HfTiN2 [Imm2] / ML-r2SCAN / phonon-limited resistivity at 300 K 27.9 μΩ cm
rhombohedral Pt2Co2Cu (0001) [R-3m] / ML-r²SCAN+rVV10 / work function 5.17 eV